tetragonal ZrOSe (P4/nmm) | ML-r²SCAN | vib. free energy (600 K): -90 meV/atom
cubic CuScSb (F$\bar{4}$3m) | ML-r²SCAN | vib. free energy (600 K): -173 meV/atom
monoclinic Gd$_2$GeO$_5$ (C2/c) | ML-r²SCAN | vib. free energy (600 K): -66 meV/atom
orthorhombic Mg$_2$Ca$_7$SrO$_{10}$ (Pmmm) | ML-r²SCAN | vib. free energy (600 K): -63 meV/atom